ML estimates for possibly hypothetical materials:

| Compound | Method | Remark | Volumetric mass density [g/cm3] |
|---|---|---|---|
| Si0.65B0.24Zr0.11O0.999N0.587 glass | ML-r2SCAN+rVV10 | a learned potential made the glass | 2.78 |
| (SiO2)0.811(GeO2)0.137(B2O3)0.053 glass | ML-r2SCAN+rVV10 | a learned potential made the glass | 2.38 |
| Zr0.42Ti0.4Al0.18O1.486N0.283 glass | ML-r2SCAN+rVV10 | a learned potential made the glass | 4.63 |
| Ge7Te31S62 glass (at.%) | ML-r2SCAN+rVV10 | a learned potential made the glass | 3.61 |
| Ge18As19Te46Se17 glass (at.%) | ML-r2SCAN+rVV10 | a learned potential made the glass | 5.07 |
| Si0.61Y0.2Al0.19O1.247N0.372 glass | ML-r2SCAN+rVV10 | a learned potential made the glass | 3.28 |
| amorphous Nb83Zr9Al5Co3 oxide | ML-r2SCAN+rVV10 | a learned potential made the glass | 4.28 |
| (HfO2)0.582(La2O3)0.176(ZrO2)0.206(Ta2O5)0.036 glass | ML-r2SCAN+rVV10 | a learned potential made the glass | 7.71 |
| Si0.49Al0.41Zr0.1O0.444N0.901 glass | ML-r2SCAN+rVV10 | a learned potential made the glass | 3.34 |
| B11N45Te44 glass (at.%) | ML-DFT-r2SCAN | a learned potential made the glass | 4.75 |
| (ZnO)0.726(Ga2O3)0.117(SiO2)0.101(GeO2)0.056 glass | ML-r2SCAN+rVV10 | a learned potential made the glass | 5.03 |
| amorphous Ba77Cu19Hf4 | ML-DFT-r2SCAN | a learned potential made the glass | 4.71 |
| Sc4Ge26Te70 glass (at.%) | ML-r2SCAN+rVV10 | a learned potential made the glass | 5.35 |
| amorphous Zn49W37Nb14 oxide | ML-r2SCAN+rVV10 | a learned potential made the glass | 5.65 |
| amorphous Ge35P15Se50 | ML-r2SCAN+rVV10 | a learned potential made the glass | 4.26 |
| amorphous As41Si40Ta19 oxide | ML-r2SCAN+rVV10 | a learned potential made the glass | 4.04 |
| (GeO2)0.45(PbO)0.27(HfO2)0.17(SiO2)0.11 glass | ML-r2SCAN+rVV10 | a learned potential made the glass | 5.99 |
| amorphous Si80Ta20 oxide | ML-r2SCAN+rVV10 | a learned potential made the glass | 3.31 |
| (HfO2)0.622(TiO2)0.267(In2O3)0.111 glass | ML-r2SCAN+rVV10 | a learned potential made the glass | 7.81 |
| Bi25Se43S32 glass (at.%) | ML-r2SCAN+rVV10 | a learned potential made the glass | 4.83 |
| (ZnO)0.67(WO3)0.27(MgO)0.06 glass | ML-r2SCAN+rVV10 | a learned potential made the glass | 5.94 |
| amorphous Si80Mg20 oxynitride with 49% N | ML-r2SCAN+rVV10 | a learned potential made the glass | 2.80 |
| Ge30Te32S38 glass (at.%) | ML-r2SCAN+rVV10 | a learned potential made the glass | 4.06 |
| Si0.87Ca0.07Al0.06O1.312N0.392 glass | ML-r2SCAN+rVV10 | a learned potential made the glass | 2.54 |
| Ni83Ge4Si4H9 glass (at.%) | ML-DFT-r2SCAN | a learned potential made the glass | 8.47 |
| Sn19In14Ge22Se45 glass (at.%) | ML-r2SCAN+rVV10 | a learned potential made the glass | 5.43 |
| glassy Co82W10Si8 (at.%) | ML-DFT-r2SCAN | a learned potential made the glass | 10.07 |
| glassy Y72La9Si6B13 (at.%) | ML-DFT-r2SCAN | a learned potential made the glass | 4.59 |
| As13Te87 glass (at.%) | ML-r2SCAN+rVV10 | a learned potential made the glass | 5.65 |
| (Al2O3)0.242(WO3)0.36(HfO2)0.298(SiO2)0.099 glass | ML-r2SCAN+rVV10 | a learned potential made the glass | 5.55 |
| Si0.94B0.06O0.924N0.697 glass | ML-r2SCAN+rVV10 | a learned potential made the glass | 2.60 |
| (La2O3)0.504(ZnO)0.256(TiO2)0.135(HfO2)0.105 glass | ML-r2SCAN+rVV10 | a learned potential made the glass | 6.30 |